Estimated by a model fitted to DFT

compound; functional; remark; work of separation [J/m²]
cubic CoSi(110)/antifluorite K2S(111) stack; ML-predicted r2SCAN+rVV10; this method failed a lab check: work of separation; 0.58
tetragonal Ta2Se(001)/body-centered tetragonal In(001) stack; ML-predicted r2SCAN+rVV10; -; 0.56
trigonal Ta2C(0001)/rhombohedral Ga2O3(01-12) stack; ML-predicted r2SCAN+rVV10; this method failed a lab check: work of separation; 3.43
orthorhombic TiSi(110)/half-Heusler TmNiSb(110) stack; ML-predicted r2SCAN+rVV10; this method failed a lab check: work of separation; 2.21
hexagonal MgB2(10-11)/hexagonal ZrB2(10-11) stack; ML-predicted r2SCAN+rVV10; -; 4.88
L12 VRh3(100)/cubic Nb3Pt(100) stack; ML-predicted r2SCAN+rVV10; -; 5.46
delafossite PtCoO2(11-20)/cubic SrCl2(111) stack; ML-predicted r2SCAN+rVV10; this method failed a lab check: work of separation; 0.6
anti-ThCr2Si2-type Gd2BiO2(001)/hexagonal Ta2GaC(0001) stack; ML-predicted r2SCAN+rVV10; -; 3.29